Calculated results with some random noise added

4H-silicon carbide [P6_3mc, no. 186], complex of a C interstitial and a Mg-for-Si substitution; approximate HSE (remark: Mg_Si–C_i can rearrange into a lower defect); trap level Et − Ev (+1/0): 1.15 eV
wurtzite gallium nitride, complex of a Sc-for-Ga substitution and a Li-for-Ga substitution; approximate HSE; complex binding energy for neutral pair from neutral constituents (positive = bound): 0.25 eV
zinc-blende ZnTe [F-43m, no. 216], vacancy-assisted diffusion of substitutional Ga on Zn sites, q = -1; approximate r²SCAN; migration barrier in all three dimensions: 1.58 eV
m-hafnia, complex of a Cu interstitial defect and a Sn-for-Hf substitution; approximate HSE; trap level Et − Ev (+1/-1): 4.82 eV
wurtzite AlN [P63mc], O on N's site next to interstitial N; approximate HSE; complex binding energy for O_N^{•} + N_i′ -> (O_N–N_i)^{×} (positive = bound): 1.31 eV
orthorhombic yttrium fluoride [Pnma, no. 62], interstitial Zn (Zn_i) diffusion, q = +2; approximate HSE; migration barrier height along [0 1 0]: 1.72 eV
rutile titanium dioxide [P4_2/mnm, no. 136], complex of a H interstitial defect and a Mg-for-Ti substitution; approximate HSE (remark: sensitive to the host's soft mode; the host may rearrange around Mg_Ti–H_i(+1)); trap level Et − Ev (+1/-1): 0.27 eV
corundum (aluminum oxide), complex of a H interstitial defect and a Hf-for-Al substitution; approximate HSE; complex binding energy for Hf_Al^{•} + H_i′ -> (Hf_Al–H_i)^{×} (positive = bound): 2.04 eV
zinc-blende GeSi, complex of a Sb-for-Si substitution and a P-for-Si substitution, ordered mixed crystal; approximate HSE (remark: P_Si(+1) can rearrange into a lower defect); complex binding energy for neutral pair from neutral constituents (positive = bound): -0.01 eV
rhombohedral LAO, complex of a N-for-O substitution and a Ca-for-La substitution; approximate HSE; complex binding energy for Fermi level at the conduction band minimum (positive = bound): -0.3 eV
HfZrO4 [Pc], Ga on Hf's site next to a vacancy of O, an ordered alloy; approximate HSE; complex binding energy for Ga_Hf′ + V_O^{×} -> (Ga_Hf–V_O)′ (positive = bound): 1.51 eV
cubic yttria [Ia-3, no. 206], complex of an Y vacancy and a N-for-O substitution; approximate HSE; trap level Et − Ev (+4/+2): 0.79 eV
silicon-I, complex of Pt at a substitutional site and Al at a substitutional site; approximate HSE; trap level Et − Ev (+1/0): -0.29 eV
alpha-quartz silica, complex of a Cu interstitial defect and a Ga-for-Si substitution; approximate HSE; complex binding energy for Ga_Si′ + Cu_i^{•} -> (Ga_Si–Cu_i)^{×} (positive = bound): 1.23 eV